Estimates, from a fitted model

# ML-estimated out-of-plane lattice constant [nm]
Ba5Sm8Ge4O21 (No. 87): 0.729
Tb3Si6N11 (No. 100): 0.585
DyBi3(LaO3)4 (No. 155): 1.481
KLu4Se8ClO24 (No. 79): 0.961
lanthanum zirconium tungsten oxide (La2Zr3W9O36) (No. 167): 1.366
NdMnTeO (No. 129): 1.143
As3Co(CN)6 (P-31m): 0.731
manganese gallium silicide (Mn2.95Ga0.86Si0.14) (No. 194): 0.4943